Estimates from a network trained on simulations for known or invented materials (not first-principles results)

amorphous Ta44Zn33Fe23 oxide | ML-r2SCAN with HSE06's shift (remark: a learned potential made the glass; this method failed a lab check) | estimated optical band gap (Tauc): 4.3 eV